These calculated values have been blurred a little, so none is exact.

The short answer is that the approximate r²SCAN+rVV10 with HSE06 band edges electron barrier from HfS2 into SnS for a SnS/HfS2 heterobilayer is 1.2 eV.
With the approximate r²SCAN+rVV10 with HSE06 band edges functional, the electron barrier from PbI2 into PtSTe for PtSTe on PbI2 works out to about 0.85 eV.
The approximate r²SCAN+rVV10 with HSE06 band edges data give the electron barrier from Sb2Te3 into ZrSeS for a ZrSeS/Sb2Te3 heterobilayer as about -0.5 eV.
For reference, the approximate r²SCAN+rVV10 with HSE06 band edges electron barrier from MoS2 into HfNCl for HfNCl on MoS2 is about -0.24 eV.
Entry for a GaSe/GeI2 heterobilayer: approximate r²SCAN+rVV10 with HSE06 band edges electron barrier from GeI2 into GaSe = about 0.63 eV.
Turning to PtTe2 on HfS2 (remark: unreliable, as it has next to no gap), the approximate r²SCAN+rVV10 with HSE06 band edges electron barrier from HfS2 into PtTe2 amounts to 0.2 eV.
The table lists the approximate r²SCAN+rVV10 with HSE06 band edges electron barrier from GaSe into SnSe for a SnSe/GaSe heterobilayer as 0.30 eV.
For a WSi2N4/MoSi2N4 heterobilayer, the approximate r²SCAN+rVV10 with HSE06 band edges electron barrier from MoSi2N4 into WSi2N4 is about 0.48 eV.
Density functional theory with approximate r²SCAN+rVV10 with HSE06 band edges puts the electron barrier from SnSe2 into SiH for a SiH/SnSe2 heterobilayer (remark: unreliable, as it has next to no gap) at about 2.00 eV.
